Predictions of a model fitted to DFT.

Compound  Method  Free energy of segregation to grain boundaries [eV]
Mn in Co at 750 K  ML-r2SCAN  -0.2